Estimates from a network trained on simulations for materials that may not exist:

We ran ML-r2SCAN on CuBeO<sub>2</sub> (space group Pna2<sub>1</sub>, orthorhombic) and found that its hole mass is 4.5 m_e.
We ran ML-r2SCAN on the WB<sub>2</sub>/InP(110) interface and found that its interface energy is 1.72 J/m².
We ran ML-HSE06+SOC on In0.375Ga0.625As0.125Sb0.875/AlAs0.0625P0.9375 on In0.5Ga0.5P(001) (remark: this method failed a lab check) and found that its hole barrier from the first layer into the second is 1.98 eV.
We ran ML-r2SCAN on Co<sub>3</sub>NiPt<sub>4</sub> (space group I4/mmm, tetragonal) and found that its plasma frequency is 6.01 eV.
We ran ML-r²SCAN+rVV10 on C17H20At2O (space group P21) and found that its hole mass is 6.3 m_e.
When a terbium-on-tin antisite in Tb2Sn7S2O14 (space group Cm) (growth conditions giving the lowest defect formation energy) is calculated with ML-r²SCAN with HSE06 band edges (remark: further charges may be stable), the formation energy with Fermi level in mid gap is 1.20 eV.
When a-Pb<sub>0.63</sub>Al<sub>0.37</sub>O<sub>1.19</sub> is calculated with ML-r²SCAN+rVV10 (remark: a learned potential made the glass), the density is 6.84 g/cm³.
When C<sub>8</sub>H<sub>5</sub>ClN<sub>4</sub> (space group P2<sub>1</sub>/c, monoclinic) is calculated with ML-r²SCAN+rVV10, the hole mass is 5.9 m_e.
When Ca<sub>2</sub>Cu<sub>3</sub>SeO<sub>8</sub> (023) (space group Cmcm, orthorhombic) is calculated with ML-r2SCAN, the ionization energy is 5.23 eV.
We ran ML-r²SCAN+rVV10 with HSE06 band edges on I41/amd ThCl4(001) on F-43m SiC(110) and found that its valence offset (film less substrate) is -2.13 eV.
When a neutral In vacancy in Rh6MgIn5 (space group Cmmm) (In-rich) is calculated with ML-r2SCAN, the formation energy is 2.39 eV.
We ran ML-r2SCAN on Fe<sub>0.78</sub>Si<sub>0.14</sub>P<sub>0.08</sub> amorphous alloy (remark: a learned potential made the glass) and found that its formation energy is -0.09 eV/atom.
When tetragonal Sr<sub>3</sub>SiO<sub>5</sub>(101) grown on tetragonal SnO<sub>2</sub>(110) is calculated with ML-r²SCAN+rVV10 with HSE06 band edges, the valence offset (film less substrate) is 1.19 eV.
We ran ML-HSE06+SOC on AlAs0.5625Sb0.4375/Al0.3125Ga0.6875Sb on InAs(001) (remark: this method failed a lab check) and found that its electron barrier from the first layer into the second is 0.24 eV.
We ran ML-r2SCAN on Al solute in Rh at 650 K and found that its free energy of segregation to grain boundaries is -0.17 eV.
When Sr<sub>3</sub>O<sub>2</sub>Te (space group Immm, orthorhombic) is calculated with ML-r2SCAN, the electronic permittivity by r2SCAN is 4.45.
When the interface of AlAs<sub>0.625</sub>Sb<sub>0.375</sub> with In<sub>0.9375</sub>Al<sub>0.0625</sub>As<sub>0.6875</sub>Sb<sub>0.3125</sub> grown on In<sub>0.1875</sub>Ga<sub>0.8125</sub>Sb(001) is calculated with ML-HSE06+SOC (remark: this method failed a lab check), the hole barrier from the first layer into the second is -0.16 eV.
We ran ML-r²SCAN+rVV10 on Lu<sub>9</sub>As<sub>2</sub>IrRh<sub>3</sub>ClO<sub>24</sub> (space group P-1, triclinic) and found that its mean electron effective mass is 4.3 m_e.
When K<sub>3</sub>Zr<sub>4</sub>Bi<sub>4</sub> (101) (space group Immm, orthorhombic) is calculated with ML-r²SCAN+rVV10, the surface energy is 0.52 J/m2.
When the interface of Ge with Al<sub>0.8125</sub>Ga<sub>0.1875</sub>As<sub>0.75</sub>Sb<sub>0.25</sub> grown on GaAs(001) is calculated with ML-HSE06+SOC (remark: this method failed a lab check), the hole barrier from the first layer into the second is 0.65 eV.
When CH7CsN9 (space group C2/c) is calculated with ML-r²SCAN+rVV10, the hole mass is 13.8 m_e.
We ran ML-HSE06+SOC on the interface of In<sub>0.375</sub>Al<sub>0.1875</sub>Ga<sub>0.4375</sub>As with AlAs<sub>0.5625</sub>Sb<sub>0.4375</sub> grown on InP(001) (remark: this method failed a lab check) and found that its electron barrier from the first layer into the second is 0.61 eV.
When monoclinic Sm<sub>2</sub>MoO<sub>6</sub> is calculated with ML-r2SCAN, the formation energy is -3.17 eV/atom.
When Na3Pb2US6 (space group C2/m, No. 12) is calculated with ML-r2SCAN, the hole mass is 1.43 m_e.